Output of a DFT surrogate for real and hypothetical materials (not calculations).

Q: What does ML-r2SCAN give for MgO6PdSe in P-31c?
A: The highest LO phonon frequency at Γ is 725 cm⁻¹.

Q: What does ML-r2SCAN give for LaRuGa in Pnma?
A: The ε2^inter(1.5 eV) is 27.7.

Q: What does ML-HSE06 + spin-orbit coupling give for In0.8125Al0.1875As0.75P0.25/Zn0.6875Mg0.3125Se on GaAs(110)?
A: The estimated band gap of the second layer is 2.61 eV.

Task: estimate the ML-r2SCAN+rVV10 result for Cs4O4Pb in P21/c.
Answer: transverse contraction ratio 0.345

Task: estimate the ML-r2SCAN result for a neutral missing O atom in ErK5Mo4O16 in I41/a (remark: 4f moments left out).
Answer: change in net magnetic moment per vacancy 0.003 μ_B

Q: What does ML-r2SCAN give for CuNiMg in P3m1?
A: The ε2^inter(1.5 eV) is 16.6.

Task: estimate the ML-r2SCAN+rVV10 result for C7H8O2Te in C2/m.
Answer: Debye temperature (ΘD) 252 K

Task: estimate the ML-r2SCAN result for CNSi2Ti6 in Cmcm.
Answer: elastic constant C12 117 GPa

Task: estimate the ML-HSE06 result for KLuO2 in R-3m.
Answer: optical birefringence 0.128

Q: What does ML-r2SCAN give for TaInSi4NiIr4 in Cm?
A: The elastic constant C13 is 148 GPa.

Q: What does ML-r2SCAN give for MgO6Sr2Te in C2/m?
A: The conduction-band effective mass along c is 0.43 m₀.

Task: estimate the ML-r2SCAN result for Ni4O9V2 in P21.
Answer: maximum squared thickness-shear coupling factor 3.0 %

Task: estimate the ML-r2SCAN result for Ba3Zr2 in Fdd2.
Answer: reflectance at a wavelength of 650 nm 54.4 %

Q: What does ML-r2SCAN + spin-orbit coupling give for CsF6ScTl2 in P21/c?
A: The conduction-band spin-splitting coefficient α is 0.0000 eV Å.

Task: estimate the ML-r2SCAN shifted to the HSE06 gap result for Cl2NO9S3Sb3 in P-1.
Answer: ideal solar cell efficiency for a 0.5 μm thick absorber with direct absorption only 0.0 %

Task: estimate the ML-r2SCAN result for EuNiTe5Ti in P-1.
Answer: FM stabilisation energy against the most favourable competing order -1 meV per magnetic atom